Rough figures, taken from calculations and perturbed at random

Na on Mg's site next to a vacancy of Mg in MgO [Fm-3m] was studied in approximate DFT-HSE06, where its transition level ε(0/-) measured down from the CBM equals 6.12 eV.
Within approximate DFT-HSE06, V_O-Si_Hf in polar orthorhombic hafnium(IV) oxide [Pca2₁, #29] is found to have a transition level ε(2+/+) measured down from the CBM of 1.63 eV.